Within ML-r2SCAN, monoclinic Sr-Au-Al compound Sr₂AuAl (space group No. 11) is found to have a bare plasma frequency ω_pl of 2.98 eV.
Within ML-r2SCAN, orthorhombic lanthanum cobalt phosphide LaCo₅P₂ (space group No. 71) is found to have a bare plasma frequency ω_pl of 2.54 eV.
Within ML-r2SCAN, ReRuAlSi2 (space group I4mm) is found to have a bare plasma frequency ω_pl of 3.01 eV.
trigonal gallium titanium vanadium nitride GaTiV₂N₂ (space group No. 156) was studied in ML-r2SCAN, where its bare plasma frequency ω_pl equals 2.70 eV.
orthorhombic Ga-Zn compound Ga₆Zn (space group No. 38) was studied in ML-r2SCAN, where its bare plasma frequency ω_pl equals 8.98 eV.
Within ML-r2SCAN, Ti7Ag17Te23 (space group C2/m) is found to have a bare plasma frequency ω_pl of 0.88 eV.
Within ML-r2SCAN, tetragonal Mo-Cr-Ga compound MoCr₂Ga (space group No. 131) is found to have a bare plasma frequency ω_pl of 3.15 eV.
hexagonal YCoGeIr₂ (space group No. 187) was studied in ML-r2SCAN, where its bare plasma frequency ω_pl equals 2.97 eV.
Within ML-r2SCAN, Ir6TaP5 (space group C2/m) is found to have a bare plasma frequency ω_pl of 3.37 eV.
Within ML-r2SCAN, orthorhombic Y-Pd-Ag compound Y₃PdAg₃ (space group No. 44) is found to have a bare plasma frequency ω_pl of 3.44 eV.
monoclinic Mg-Ir-Cu compound Mg₈Ir₂Cu (space group No. 12) was studied in ML-r2SCAN, where its bare plasma frequency ω_pl equals 4.61 eV.
Within ML-r2SCAN, tetragonal Y-Ni-Au compound Y₃Ni₂Au (space group No. 123) is found to have a bare plasma frequency ω_pl of 5.42 eV.